To the reader: each result here is what a machine-learned model estimates the named functional would give, not a calculation or measurement. Some random noise has been added.

For the N interstitial complexed with an As vacancy defect in aluminum arsenide, the binding energy E$_{b}$ (energy cost of separating the pair) for neutral defects expected from ML-estimated HSE06 hybrid DFT is 5.4 eV.
The ML-estimated HSE06 hybrid DFT pair binding energy (positive means attraction) for neutral defects for the Ba–N complex (Ba$_\text{Ti}$–N$_\text{O}$) in tetragonal SrTiO$_{3}$ is 1.4 eV.
The ML-estimated HSE06 hybrid DFT value of the binding energy (positive if they attract) (between neutral defects) for interstitial Au next to interstitial Fe in cubic BAs (F-43m) is 1.2 eV.
In this work, the binding energy (positive if they attract) (between neutral defects) for the complex formed by selenium substituting for tellurium and sodium substituting for cadmium in CdTe at the ML-estimated HSE06 hybrid DFT level is about 0.38 eV.
We report the ML-estimated HSE06 hybrid DFT complex binding energy (energy cost of separating the pair) for neutral defects for Mg on Ga's site next to Pt on Ga's site in β-Ga2O3 (C2/m) as 1.0 eV.
ML-estimated HSE06 hybrid DFT puts the binding energy E_b for neutral defects (positive means attraction) for a nearest-neighbor Al_i–P_Zr pair in baddeleyite (ZrO2) at about 2.9 eV.
Within ML-estimated HSE06 hybrid DFT, the pairing energy (positive if bound) for neutral defects for the complex formed by H substituting for N and Ga substituting for B (HN–GaB) in h-BN comes to 4.09 eV.
As for Ga on La's site next to Mg on La's site in hexagonal La2O3 (P-3m1), the Eb for neutral pair from neutral constituents (energy cost of separating the pair) with ML-estimated HSE06 hybrid DFT comes out at 0.7 eV.
Checked the ML-estimated HSE06 hybrid DFT pair binding energy for neutral defects (> 0 is attractive) for an interstitial nitrogen atom paired with phosphorus at the magnesium position in magnesia and got about 5.2 eV.
Turning to the Fe_Ti–Al_i pair in anatase titanium dioxide, the ML-estimated HSE06 hybrid DFT binding energy of the complex for neutral pair from neutral constituents (positive means attraction) amounts to 3.89 eV.
Result for the Cl$_{\mathrm{C}}$–Y$_{\mathrm{Si}}$ complex in 4H-silicon carbide (P6$_{3}$mc), ML-estimated HSE06 hybrid DFT level, binding energy E$_{b}$ (neutral pair from neutral constituents, energy cost of separating the pair): 3.41 eV.
In the case of Co on Cu's site next to interstitial Cl in Cu2O (Pn-3m), the complex binding energy (> 0 is attractive) for neutral pair from neutral constituents from ML-estimated HSE06 hybrid DFT is 2.2 eV.
If you need the association energy (neutral defects, isolated defects minus complex) for the Cu–Co complex (Cu_{i}–Co_{i}) in CuAu-I ordered In0.5Ga0.5As (long-range-ordered alloy), ML-estimated HSE06 hybrid DFT gives about 0.7 eV.
